Output of a DFT surrogate for known or invented materials

With ML-r2SCAN+rVV10 shifted to the HSE06 gap, we obtain for triclinic KVH2Cl8 in P-1 a refractive index at long wavelengths of 2.10.

With ML-r2SCAN+U, we obtain for rhombohedral Ti2SnWSe4O16 in R-3m a widest phonon gap of 74 cm-1.

Calculations on La32O31Se8S16F in Pmm2 with ML-r2SCAN + spin-orbit coupling yield a valence spin splitting coefficient α of 0.0853 eV Å.

Calculations on rhombohedral BeGaCoSi7Ni7 in R3m with ML-DFT (r2SCAN) yield a reflectance (450 nm) of 44.5 %.